Estimates, from a fitted model

# ML-estimated Debye temperature [kelvin]; ML-estimated thermal conductivity [W/(cm K)]; ML-estimated average volume per atom [Å³]
Tm$_4$Cd$_2$MoS$_{10}$: 261, 0.015, 22.1
EuCo$_4$As$_{12}$: 364, 0.040, 17.32
Y3Ge4Au4: 258, 0.09, 19.63
Zr$_{12}$C$_{10}$N$_3$: 692, 0.32, 12.72
TiPdP (Pnma): 380, 0.054, 14.20
RbZnGdAs$_2$O$_8$: 312, 0.017, 15.55
La$_3$(SnSb$_2$)$_2$: 225, 0.074, 29.9
Ca$_2$GaPd$_2$: 259, 0.27, 21.5